Estimates from a network trained on simulations for real and hypothetical materials:

Ru(0001) deposited on Mo₂N(001) by ML-r2SCAN+rVV10 (remark: this method failed a lab check) => work of separation 4.22 J/m2
Nb(110) deposited on B-terminated ZrB₂(0001) by ML-r2SCAN+rVV10 (remark: this method failed a lab check) => work of separation 6.52 J/m2
RuAl(110) deposited on TiC(001) by ML-r2SCAN+rVV10 (remark: this method failed a lab check) => work of separation 3.29 J/m2
NiAl(110) on Si2N2O(010) (sinoite structure) by ML-r2SCAN+rVV10 (remark: this method failed a lab check) => work of separation 1.91 J/m2
In(101) deposited on Na₂O(111) by ML-r2SCAN+rVV10 (remark: this method failed a lab check) => work of separation 0.55 J/m2
Sb(0001) deposited on Ni₂B(112) by ML-r2SCAN+rVV10 (remark: this method failed a lab check) => work of separation 1.83 J/m2
Bi(0001) deposited on MgGa₂O₄(001) by ML-r2SCAN+rVV10 (remark: this method failed a lab check) => work of separation 0.37 J/m2
CuZn(110) deposited on Si-terminated La₂SiO₅(010) by ML-r2SCAN+rVV10 (remark: this method failed a lab check) => work of separation 0.76 J/m2